Estimates only: a machine-learned model predicted what each named method would give, and no value below is a calculation or measurement. Some random noise has been added.

At the ML-hybrid DFT (HSE06) level, the binding energy E$_{b}$ for neutral pair from neutral constituents (positive means attraction) for the W-vacancy pair (W$_{\mathrm{Ce}}$–Vac$_{\mathrm{O}}$) in fluorite ceria is about 0.1 eV.
The ML-hybrid DFT (HSE06) value of the binding energy for single-layer WS2 containing a single F atom replacing S and the Hf adatom as nearest neighbours (remark: all defects neutral) is 3.5 eV.
The ML-hybrid DFT (HSE06) prediction for the binding energy (cost of moving the two defects far apart, all species neutral) of a complex of an adsorbed Ni atom and the Ru adatom at nearest-neighbour separation in single-layer MoTe2 is 1.0 eV.
Next is a vacancy of Te next to Pt on Cd's site in zinc-blende CdTe (F-43m), where ML-hybrid DFT (HSE06) puts the pair binding energy (neutral defects, positive means attraction) at 1.56 eV.
